Fe₂InMoN (P4/mmm, #123) was studied in ML-r²SCAN, where its bare plasma frequency ω_pl equals 3.08 eV.
In₅LiRh₆ (C2/m, #12) was studied in ML-r²SCAN, where its shear modulus equals 75 GPa.
An interstitial chlorine atom in AuLaS₂SeSr (Cmcm, #63) (under the most favorable growth conditions for the defect) was studied in ML-r2SCAN with HSE06 band edges (remark: further charges may be stable), where its E_form (E_F at midgap) equals 2.05 eV.
Within ML-HSE06 with spin–orbit coupling, In0.4375Ga0.5625As/GaAs0.4375Sb0.5625 on GaAs(001) (remark: this method failed a lab check) is found to have a valence band offset E_v(In₀.₄₃₇₅Ga₀.₅₆₂₅As) − E_v(GaAs₀.₄₃₇₅Sb₀.₅₆₂₅) of -0.55 eV.
Oxygen-site bromine in BeO₃Zn₂ (Imm2, #44) was studied in ML-HSE06 (remark: further charges may be stable), where its (+/0) thermodynamic transition level above the valence band edge equals 3.54 eV.
Within ML-r2SCAN+rVV10 with HSE06 band edges, RuO₂(110)/single-layer HfSe₂ (remark: this method failed a lab check) is found to have a φ_Bn of 0.70 eV.
Within ML-HSE06, a (100)-oriented Ca₃P₃Sc surface (P2₁/c, #14) (from the bulk band edges) is found to have an ionization potential of 4.33 eV.
Within ML-r2SCAN with HSE06 band edges, tin-site antimony in Ge₅Pb₁₁Rb₁₁Sn₅ (I4mm, #107) (under the most favorable growth conditions for the defect) (remark: further charges may be stable) is found to have an E_form (E_F at midgap) of 0.44 eV.
an AlₓGa₁₋ₓAs (x = 0.3125)/GaP heterostructure on a (001) AlP substrate was studied in ML-HSE06 with spin–orbit coupling (remark: this method failed a lab check), where its conduction band offset E_c(GaP) − E_c(Al₀.₃₁₂₅Ga₀.₆₈₇₅As) equals 0.01 eV.
Within ML-r²SCAN, a (110)-oriented Hf₂PtTc surface (Fm3̄m, #225) is found to have a work function φ of 4.30 eV.
Within ML-r2SCAN+rVV10, LaSeCl (P4/nmm) is found to have a valence-band hole effective mass of 0.80 m₀.
Within ML-r²SCAN, Co₂Fe₅Mo₃Zr₁₈ (P6̄m2, #187) is found to have a B_0 of 113 GPa.
Within ML-r2SCAN+rVV10, dilute-limit Al incorporation in As (R3̄m, #166) is found to have a heat of solution ΔH_sol from the pure element of 0.10 eV.
Within ML-r2SCAN+rVV10, P42/mnm CoGa3(100) on I4/mmm SrO2(001) (remark: this method failed a lab check) is found to have a work per unit area to separate the interface into two free surfaces of 2.47 J/m^2.
Within ML-r2SCAN+rVV10, a (011)-oriented olivine-type GeNaO₄Y surface is found to have a surface energy σ of 1.26 J/m^2.
Within ML-r2SCAN+rVV10, P63/mmc Lu(10-10) on Pnma Ca3SiO(110) (remark: this method failed a lab check) is found to have a work per unit area to separate the interface into two free surfaces of 1.44 J/m^2.